Machine-learning estimates for materials that may not exist

ML-r²SCAN+rVV10 run on monoclinic KCdGaSb2 (001) (#10) finished: E_vac − EF = 1.97 eV
ML-r²SCAN+rVV10 with HSE06 band edges run on P63/mmc MoTe2(0001) on P-3m1 ZrS2(0001), fit 2 finished: VBO (MoTe2 − ZrS2) = 1.15 eV